Formula & Symmetry & System & Theory & Remark & Result \\
\hline
single-layer PdS₂ supported on NiSi₂(110) & - & - & ML-r2SCAN+rVV10 with HSE06 band edges & this method failed a lab check & Schottky barrier height for electrons 0.68 eV \\
Hg₀.₆₈₇₅Zn₀.₃₁₂₅S₀.₁₈₇₅Se₀.₈₁₂₅/ZnₓCd₁₋ₓSe (x = 0.1875) heterojunction on GaSb(110) & - & - & ML-HSE06 + SOC & this method failed a lab check & valence band offset of Hg₀.₆₈₇₅Zn₀.₃₁₂₅S₀.₁₈₇₅Se₀.₈₁₂₅ with respect to Zn₀.₁₈₇₅Cd₀.₈₁₂₅Se 0.36 eV \\
hexagonal Ge₃Pt₂ & P6₃/mmc & (Pt_Ge + Ge_Pt) defect complex, charge: 0 & ML-DFT (r2SCAN) & - & defect formation energy E_form of a closely spaced antisite pair 1.53 eV \\
rhombohedral AuCrSe₂ & R-3m & calculated at 300 K & ML-DFT (r2SCAN) & - & phonon thermal conductivity of the isotopically pure crystal 13.4 W/(m K) \\